According to ML-HSE, InNb3O6 [#71] has a predicted band gap with spin-orbit coupling of 0.21 eV.